Estimates from a network trained on simulations for real and hypothetical materials (not simulated directly).

We ran ML-r²SCAN on SiO2/HfO2 (amorphous, oxide dipole layer with Li/Ba = 75/25) (remark: a learned potential made the glass; this method failed a lab check; the HfO2 is largely crystalline) and found that its Vth shift is -1.07 V.
When SiO2/HfO2 (amorphous, oxide dipole layer with Ga/Tc = 50/50) is calculated with ML-r²SCAN (remark: a learned potential made the glass; this method failed a lab check; the HfO2 is largely crystalline), the Vth shift is -0.06 V.
We ran ML-r²SCAN on SiO2/HfO2 (amorphous, oxide dipole layer with Sr/V = 50/50) (remark: a learned potential made the glass; this method failed a lab check; the HfO2 is largely crystalline) and found that its Vth shift is -0.62 V.
We ran ML-r²SCAN on SiO2/HfO2 (amorphous, oxide dipole layer with Nb/La = 75/25) (remark: a learned potential made the glass; this method failed a lab check; the HfO2 is largely crystalline) and found that its Vth shift is -0.28 V.
We ran ML-r²SCAN on SiO2/HfO2 (amorphous, oxide dipole layer with Ti/P = 75/25) (remark: a learned potential made the glass; this method failed a lab check; the HfO2 is largely crystalline) and found that its Vth shift is -0.21 V.
When SiO2/HfO2 (amorphous, oxide dipole layer with Pm/Li = 75/25) is calculated with ML-r²SCAN (remark: a learned potential made the glass; this method failed a lab check; the HfO2 is largely crystalline), the Vth shift is -0.67 V.
We ran ML-r²SCAN on amorphous SiO2/HfO2 with an oxide layer of 50% Dy and 50% Ti (remark: a learned potential made the glass; this method failed a lab check; the HfO2 is largely crystalline) and found that its Vth shift is -0.19 V.
We ran ML-r²SCAN on SiO2/HfO2 (amorphous, oxide dipole layer with Ag/Pr = 75/25) (remark: a learned potential made the glass; this method failed a lab check; the HfO2 is largely crystalline) and found that its Vth shift is -0.89 V.
When SiO2/HfO2 (amorphous, oxide dipole layer with Po/Sr = 75/25) is calculated with ML-r²SCAN (remark: a learned potential made the glass; this method failed a lab check; the HfO2 is largely crystalline), the Vth shift is -0.94 V.
We ran ML-r²SCAN on a-SiO2/NdO_x/a-HfO2 (remark: a learned potential made the glass; this method failed a lab check; the HfO2 is largely crystalline) and found that its Vth shift is -0.57 V.
We ran ML-r²SCAN on SiO2/HfO2 (amorphous, oxide dipole layer with In/Lu = 50/50) (remark: a learned potential made the glass; this method failed a lab check; the HfO2 is largely crystalline) and found that its Vth shift is -0.17 V.
When SiO2/HfO2 (amorphous, oxide dipole layer with Ge/Tl = 75/25) is calculated with ML-r²SCAN (remark: a learned potential made the glass; this method failed a lab check; the HfO2 is largely crystalline), the Vth shift is -0.51 V.
We ran ML-r²SCAN on SiO2/HfO2 (amorphous, oxide dipole layer with Mo/Ca = 75/25) (remark: a learned potential made the glass; this method failed a lab check; the HfO2 is largely crystalline) and found that its Vth shift is -0.42 V.
We ran ML-r²SCAN on SiO2/HfO2 (amorphous, oxide dipole layer with Yb/Zr = 75/25) (remark: a learned potential made the glass; this method failed a lab check; the HfO2 is largely crystalline) and found that its Vth shift is -0.20 V.
When SiO2/HfO2 (amorphous, oxide dipole layer with V/La = 75/25) is calculated with ML-r²SCAN (remark: a learned potential made the glass; this method failed a lab check; the HfO2 is largely crystalline), the Vth shift is -0.32 V.
When SiO2/HfO2 (amorphous, oxide dipole layer with Dy/Nd = 50/50) is calculated with ML-r²SCAN (remark: a learned potential made the glass; this method failed a lab check; the HfO2 is largely crystalline), the Vth shift is -0.49 V.